Estimated by a model fitted to DFT

surrogate HSE06 predicts that the B_Si-Zn_C pair in 4H-SiC in P63mc has a reaction energy gain for B_Si(-1) + Zn_C(-1) → B_Si–Zn_C(-2) of 0.57 eV.
surrogate HSE06 gives the nearest-neighbour pair of one Si atom in an interstitial position and an interstitial K atom in α-quartz SiO2 a binding energy, neutral complex from neutral partners of 3.24 eV.
ML-HSE06 gives the Al_Ga-Fe_i complex in crystalline InGaZnO4, with Ga and Zn ordered in rows a binding energy (positive if they attract) (Al_Ga(0) + Fe_i(+3) → Al_Ga–Fe_i(+3)) of 0.08 eV.
ML-estimated HSE06 gives the B_Sr-Ta_Sr pair in tetragonal SrTiO3 a E_B (neutral) of 0.61 eV.
ML-HSE06 predicts that the nearest-neighbour pair of the P-on-Si substitution and Be at a site normally held by Si in diamond cubic Si in Fd-3m has a neutral complex dissociation energy of 2.27 eV.
ML-estimated HSE06 predicts that the 1NN complex of the Sn-on-Si substitution with Hf on the Zr sublattice in zircon-type ZrSiO4 has a reaction energy gain for Hf_Zr(0) + Sn_Si(-2) → Hf_Zr–Sn_Si(-2) of 0.34 eV.
estimated HSE06 gives a single Cr interstitial as a nearest neighbour of one Be atom in place of a host Ga atom in wurtzite GaN a pair binding energy for a Fermi level at the conduction band's bottom of 1.01 eV.
estimated HSE06 predicts that S at an O site beside a Fe atom occupying an Al site in α-Al2O3 in R-3c has a neutral-state association energy of 0.61 eV.
surrogate HSE06 gives Ga on Zn's site next to Nb on Zn's site in zinc-blende ZnS a binding energy for all-neutral constituents of 0.73 eV.
ML-predicted HSE06 predicts that the N_F-N_F pair in fluorite CaF2 has an energy lowering upon pairing, N_F(-2) + N_F(-2) → N_F–N_F(-4) of -1.59 eV.
ML-HSE06 predicts that a complex of substitutional Li on the Hf sublattice and Sn replacing a Hf atom in monoclinic HfO2 has a binding energy (positive if they attract) (Li_Hf(-3) + Sn_Hf(-2) → Li_Hf–Sn_Hf(-5)) of -0.83 eV.
ML-estimated HSE06 gives the Hf_Ti-Zn_Ti complex in anatase TiO2 a binding energy (positive if they attract) (Fermi level at the conduction band's bottom) of 0.03 eV.
ML-HSE06 predicts that a single Cu atom replacing W and substitutional Re on the W site side by side in 2H-WSe2 in P63/mmc has a complex binding energy with E_F at the valence band's top of 0.17 eV.
estimated HSE06 predicts that Ga on B's site next to S on N's site in BN in F-43m has a binding energy with the Fermi level at the valence band's top of -0.44 eV.
estimated HSE06 gives a complex of niobium replacing a zirconium atom and a Sb_Zr substitution in m-ZrO2 a binding energy (positive if they attract) (Nb_Zr(-1) + Sb_Zr(-1) → Nb_Zr–Sb_Zr(-2)) of -0.07 eV.
ML-HSE06 predicts that Se on N's site next to interstitial H in wurtzite AlN has a pair binding energy at total charge +2 of -0.34 eV.
estimated HSE06 gives Mo occupying one Ga site as a nearest neighbour of the Mo-on-Ga substitution in beta-Ga2O3 a pair binding energy (Mo_Ga(+2) + Mo_Ga(+2) → Mo_Ga–Mo_Ga(+4)) of -1.2 eV.
ML-HSE06 gives the first-neighbour pair formed by a single S atom replacing As and the W-on-Ga substitution in zinc-blende GaAs a binding energy for S_As(+1) + W_Ga(+1) → S_As–W_Ga(+2) of 0.01 eV.
surrogate HSE06 predicts that the Ge_Zr-N_O pair in Hf0.5Zr0.5O2 in hafnia's polar orthorhombic form, with Hf and Zr in alternate (001) planes has a charge-conserving binding energy for Ge_Zr(0) + N_O(+3) → Ge_Zr–N_O(+3) of 1.64 eV.
ML-predicted HSE06 gives the Zn-on-In substitution and C at a site normally held by In side by side in cubic In2O3 a binding energy when E_F lies at the host's own trapped hole's level of 0.57 eV.
ML-estimated HSE06 predicts that the Ga_As-Sc_Al pair in zinc-blende AlAs has a neutral complex dissociation energy of 0.29 eV.
surrogate HSE06 predicts that P on Ge's site next to S on Ge's site in germanium has a binding energy for E_F pinned at the valence band's top of 0.17 eV.
ML-predicted HSE06 predicts that N on O's site next to interstitial Cu in cubic Sc2O3 in Ia-3 has a binding energy of the complex formed via N_O(-1) + Cu_i(-1) → N_O–Cu_i(-2) of 0.21 eV.